Estimates for ideal, clean interfaces

YPt3(100) [Pm-3m]/CaGeN2(100) [I-42d] by surrogate r2SCAN+rVV10 (remark: this method failed a lab check: work of separation) => ideal work of separation (W_sep) 2.7 J/m²
Pbcn Mo2C(010) on Pnnm CuSe2(001) by surrogate r2SCAN+rVV10 => ideal work of separation (W_sep) 2.9 J/m²
AuSn(10-10) [P63/mmc]/Cr5B3(001) [I4/mcm] by surrogate r2SCAN+rVV10 => ideal work of separation (W_sep) 3 J/m²
NaI(100) [Fm-3m]/SrAu2O4(112) [I41/a] by surrogate r2SCAN+rVV10 => ideal work of separation (W_sep) 0.5 J/m²
Li2Te(111) [Fm-3m]/La2O3(01-11) [P-3m1] by surrogate r2SCAN+rVV10 => ideal work of separation (W_sep) 0.7 J/m²
I4/mcm V5Si3(100) on Fm-3m PtSn2(110) by surrogate r2SCAN+rVV10 => ideal work of separation (W_sep) 2.9 J/m²
Pm-3m Ca3SnO(110) on F-43m CuI(110) by surrogate r2SCAN+rVV10 => ideal work of separation (W_sep) 0.9 J/m²
CuAu(101) on LaAlO3(11−20) (rhombohedral perovskite structure) by surrogate r2SCAN+rVV10 (remark: this method failed a lab check: a work of adhesion's change between two substrates) => separation work 1.2 J/m²
Y4C5(110) [Pbam]/CuBS2(110) [I-42d] by surrogate r2SCAN+rVV10 (remark: this method failed a lab check: work of separation) => ideal work of separation (W_sep) 1.6 J/m²
PtTe(0001) [R-3m]/HfTe2(0001) [P-3m1] by surrogate r2SCAN+rVV10 => ideal work of separation (W_sep) 0.4 J/m²
LiI(100) [Fm-3m]/MoO3(100) [Pnma] by surrogate r2SCAN+rVV10 => ideal work of separation (W_sep) 0.3 J/m²
P63/mmc Ti(10-10) on Fm-3m Co2MnGe(100) by surrogate r2SCAN+rVV10 => ideal work of separation (W_sep) 5.1 J/m²
Pm-3m Ni3Ge(100) on Fm-3m Mg2Si(110) by surrogate r2SCAN+rVV10 (remark: this method failed a lab check: work of separation) => ideal work of separation (W_sep) 3.7 J/m²
Bi(0001) on MoO2(010) (tugarinovite structure) by surrogate r2SCAN+rVV10 (remark: this method has passed no lab check, and failed one on pairs that react) => separation work 0.4 J/m²
V(110)/CaTiO3(001) interface by surrogate r2SCAN+rVV10 (remark: this method failed a lab check: a work of adhesion's change between two substrates) => separation work 2.5 J/m²
R-3m RbHoO2(10-14) on R-3c LaAlO3(11-20) by surrogate r2SCAN+rVV10 => ideal work of separation (W_sep) 1.1 J/m²
KF(100) [Fm-3m]/TaON(100) [P21/c] by surrogate r2SCAN+rVV10 => ideal work of separation (W_sep) 1 J/m²
Zr2Se(010) [Pnnm]/Cu(111) [Fm-3m] by surrogate r2SCAN+rVV10 => ideal work of separation (W_sep) 2.7 J/m²
Bi(0001) on TiSi2(010) (C54 structure) by surrogate r2SCAN+rVV10 (remark: this method has passed no lab check, and failed one on pairs that react) => separation work 0.9 J/m²
LuIr2(100) [Fd-3m]/Ti2O3(01-12) [R-3c] by surrogate r2SCAN+rVV10 => ideal work of separation (W_sep) 2.9 J/m²
Co(10-10) [P63/mmc]/CuSe2(001) [Pnnm] by surrogate r2SCAN+rVV10 => ideal work of separation (W_sep) 2.6 J/m²
CuInSe2(110) [I-42d]/LaInO3(100) [Pnma] by surrogate r2SCAN+rVV10 => ideal work of separation (W_sep) 1.1 J/m²
Pm-3m Sc3InN(100) on F-43m TiPtSn(100) by surrogate r2SCAN+rVV10 (remark: this method failed a lab check: work of separation) => ideal work of separation (W_sep) 2.7 J/m²
MgAu(100) [Pm-3m]/MoB2(01-12) [R-3m] by surrogate r2SCAN+rVV10 => ideal work of separation (W_sep) 2.6 J/m²
CuBS2(110) [I-42d]/GeS(100) [Pnma] by surrogate r2SCAN+rVV10 => ideal work of separation (W_sep) 0.4 J/m²
PdTe2(0001) [P-3m1]/Ni3Si(100) [Pm-3m] by surrogate r2SCAN+rVV10 => ideal work of separation (W_sep) 2.8 J/m²
NiSi(001) [Pnma]/HfSiS(001) [P4/nmm] by surrogate r2SCAN+rVV10 => ideal work of separation (W_sep) 1.1 J/m²
PtAl(110) [P213]/RhSi(110) [P213] by surrogate r2SCAN+rVV10 => ideal work of separation (W_sep) 3.8 J/m²
R-3m RbErS2(10-14) on P63/mmc AgAlO2(10-10) by surrogate r2SCAN+rVV10 => ideal work of separation (W_sep) 0.7 J/m²
Ti5Si4(100) [P41212]/Ca(111) [Fm-3m] by surrogate r2SCAN+rVV10 => ideal work of separation (W_sep) 2 J/m²
P42/mnm IrO2(110) on Pm-3m PdCu3(100) by surrogate r2SCAN+rVV10 => ideal work of separation (W_sep) 2.5 J/m²
ScPt3(111) [Pm-3m]/Hf3Si2(110) [P4/mbm] by surrogate r2SCAN+rVV10 => ideal work of separation (W_sep) 4.6 J/m²